Surrogate-model predictions for known or invented materials (not calculations).

Sr₂Mn₄Zn₅ in No. 69
functional: ML-r2SCAN
E: 75 GPa

K₃PaF₈ in No. 139, at 300 K
functional: ML-r2SCAN
phonon frequency at which cumulative κ_lat reaches 50% of the total: 42.7 cm-1

CaPu₄Ga₂ in No. 65
functional: ML-r2SCAN
reflectance at a wavelength of 650 nm: 57.6 %

HgBeSe2 in Pna21
functional: ML-r2SCAN
Eb (hole polaron): 28 meV